# Neural-network predictions for real and hypothetical materials (not calculations)

[ML-r2SCAN] Ta2Cr3Os (R-3m), (01-15) surface: WF = 4.32 eV